Cs15Y2Rh3O15 (Pmm2)
functional: ML-HSE
predicted E_gap: 1.84 eV

Gd₂OSe₂ (Pnma)
functional: ML-HSE
predicted E_gap: 2.45 eV